{"compound": "SrCuO2", "space_group": "P6_3/mmc, No. 194", "method": "ML-r2SCAN meta-GGA", "P-wave velocity V_P [km s⁻¹]": 4.75}
{"compound": "BaCaAl4Se8", "space_group": "Fddd", "method": "ML-HSE06 hybrid DFT", "estimated minimum vertical gap between the valence and conduction bands [eV]": 3.58}
{"compound": "Gd6CuGe3At7", "space_group": "P-1, No. 2", "method": "ML-r2SCAN meta-GGA", "electronic band gap at the r2SCAN level without SOC [eV]": 0.24}
{"compound": "WCuMn2", "space_group": "Pmmn, No. 59", "method": "ML-r2SCAN meta-GGA", "ε_2 at 1.5 eV excluding the intraband (Drude) term": 28.9}
{"compound": "MnAl2", "space_group": "I4/mmm, No. 139", "method": "ML-r2SCAN meta-GGA", "lateral contraction ratio ν": 0.200}
{"compound": "HfSi2O12", "space_group": "Pnma, No. 62", "method": "ML-r2SCAN meta-GGA", "estimated slope of E_g versus the natural logarithm of volume [eV]": -1.28}
{"compound": "Ti2AlSi", "space_group": "R-3m, No. 166", "method": "ML-r2SCAN meta-GGA", "phonon contribution to the Helmholtz free energy (T = 298 K) [meV per atom]": 18}
{"compound": "Al4GeSe7", "space_group": "Pc, No. 7", "method": "ML-r²SCAN+rVV10", "m_h* (DOS) [m₀]": 4.5}
{"compound": "Ag3Cu3As2S8", "space_group": "P1, No. 1", "system": "T = 300 K", "method": "ML-r2SCAN meta-GGA", "C_V [MJ/(m³ K)]": 1.88}
{"compound": "Sm2Fe2C3", "space_group": "C2/m, No. 12", "method": "ML-r2SCAN meta-GGA", "remark": "probably metallic, and in good metals electrons carry most of the heat", "minimum phonon thermal conductivity [W/(m·K)]": 1.05}
{"compound": "La4C3", "space_group": "C2/m, No. 12", "method": "ML-r2SCAN meta-GGA", "colour parameter L*": 69.8}
{"compound": "(120) CuSbPO6 surface", "space_group": "Pbcm, No. 57", "method": "ML-r2SCAN meta-GGA", "tensile surface stress τ averaged over in-plane directions [N/m]": 0.42}